These calculated values have been blurred a little, so none is exact.

The predicted ideal work of separation for Zr3GeO8(101) covered by CdZnTe2(100) [zincblende (110)], using approximate r2SCAN+rVV10, is about 0.8 J/m2.
Result for TbMg(110) covered by TiIr3(110), approximate r2SCAN+rVV10 level, ideal work of separation: 4.71 J/m2.
The predicted ideal work of separation for Fm-3m Ni(110) on P3121 GeO2(10-11) (remark: this method failed a lab check: work of separation), using approximate r2SCAN+rVV10, is about 2.49 J/m2.
Our approximate r2SCAN+rVV10 estimate of the ideal work of separation for ScAlO3(100) covered by MgTe2(110) is about 0.81 J/m2.
Based on approximate r2SCAN+rVV10, the W_sep for bilayer ZrTe2 (remark: this method failed a lab check: work of separation) is estimated at about 0.26 J/m2.
Note on Re(0001) covered by ScAl3(111): ideal work of separation with approximate r2SCAN+rVV10 is 4.04 J/m2.
The ideal work of separation obtained with approximate r2SCAN+rVV10 for I4/mcm CoSn2(110) on C2/c Y2SiO5(20-1) (remark: this method failed a lab check: work of separation) is 1.15 J/m2.
The table lists the approximate r2SCAN+rVV10 ideal work of separation for Ca3BN3(110) covered by MoSi2(101) (remark: this method failed a lab check: work of separation) as about 1.59 J/m2.
Density functional theory with approximate r2SCAN+rVV10 puts the ideal work of separation for F-43m TiNiSn(110) on P4mm BaTiO3(110) at about 2.24 J/m2.
Using approximate r2SCAN+rVV10, we find that the ideal work of separation for HfW2(100) covered by AlB2-type YSi2(10-10) is about 4.85 J/m2.
In this work, the ideal work of separation for HfRu(110) covered by ScPt(110) at the approximate r2SCAN+rVV10 level is about 4.12 J/m2.
In the case of TiSi2(010) (Fddd) covered by Hf3Ge2(100), the ideal work of separation from approximate r2SCAN+rVV10 is about 3.28 J/m2.
According to approximate r2SCAN+rVV10, the ideal work of separation for Fm-3m CdO(100) on Fm-3m Li2O(111) equals about 0.5 J/m2.
Question: For Cu3Au(111) covered by Pd(111), what is the ideal work of separation in approximate r2SCAN+rVV10? Answer: 3.43 J/m2.
The approximate r2SCAN+rVV10 value of the ideal work of separation for the Au(001)/andalusite-structured Al2SiO5(101) interface (remark: this method failed a lab check: a work of adhesion's change between two substrates) is 0.7 J/m2.
